Estimates from a network trained on simulations for possibly hypothetical materials (not calculations):

Q: What does ML-r²SCAN give for TlSrZn2O4 (I-42m)?
A: The E_f is -1.62 eV per atom.

Q: What does ML-PBEsol give for Hf9V6Si15As10 (Fm-3m)?
A: The E_f is -0.66 eV per atom.

Q: What does ML-r²SCAN give for Ba2Au4Ge3Si (P-4m2)?
A: The E_f is -0.51 eV per atom.

Task: estimate the ML-r2SCAN+rVV10 result for Ba3PdBi2 (Pnma).
Answer: E_f -1.05 eV per atom

Q: What does ML-r²SCAN give for ScSiCN (Pmn2_1)?
A: The E_f is -1.03 eV per atom.

Task: estimate the ML-r²SCAN result for LiLaN (P4/nmm).
Answer: E_f -0.99 eV per atom

Task: estimate the ML-r²SCAN result for Ba3Y3Ge4P4Ru4 (Cmmm).
Answer: E_f -0.98 eV per atom

Task: estimate the ML-r²SCAN result for Na6CrF12 (P-1).
Answer: E_f -2.68 eV per atom